Crystal  Space group  Case  Method  Remark  Result
yttrium bismuth oxide (YBiO3)  R3c, rhombohedral  point defect Mg_Y  ML-r2SCAN with HSE06 band edges  further charges may be stable  transition level ε(0/-) measured from the VBM 1.0 eV
Sc9Ti2Si4Au3O28  Cmce, orthorhombic  -  ML-r2SCAN+U  -  enthalpy of formation -3.2 eV atom⁻¹
strontium manganese tin oxide (Sr2Mn2SnO8)  C2/m, monoclinic  (110) slab, from the bulk band edges  ML-DFT-HSE06  -  ionisation energy 5.9 eV
glassy (ZnO)0.38(SiO2)0.35(SnO2)0.27  -  -  ML-r2SCAN+rVV10  a learned potential made the glass  dens. 4.6 g/cc
glassy Hf0.56Si0.31Zr0.13O1.217N0.522  -  -  ML-DFT-r2SCAN  a learned potential made the glass  DC dielectric constant 17
SrGe on O-terminated diamond(001)  -  -  ML-DFT-r2SCAN  -  energy per unit interface area -3.8 J m-2
thorium titanium nitride (ThTiN2)  Pnma, orthorhombic  point defect V_N^{0}, N-rich  ML-DFT-r2SCAN  -  formation energy E_f 3.9 eV
amorphous SiO2/HfO2 with an oxide layer of 75% Ca and 25% Sc  -  -  ML-DFT-r2SCAN  a learned potential made the glass; this method failed a lab check; the HfO2 is largely crystalline  threshold-voltage change (ΔVTH) -0.69 V